Learned estimates of DFT results for real and hypothetical materials:

1. melt-quenched amorphous In51Te33Se16: ML-r²SCAN with HSE06's shift (remark: a learned potential made the glass; this method failed a lab check) estimated Tauc gap 0.64 eV
2. Zr6Sn3Ge2PtO21 (P-1): ML-DFT-r2SCAN estimated bandgap 2.05 eV
3. bilayer TaTe2: ML-r²SCAN+rVV10 (remark: this method failed a lab check) interlayer separation energy 0.413 J/m2
4. amorphous Zr37Ti27La27Al9 oxide: ML-r²SCAN+rVV10 (remark: a learned potential made the glass) E_form -3.59 eV/atom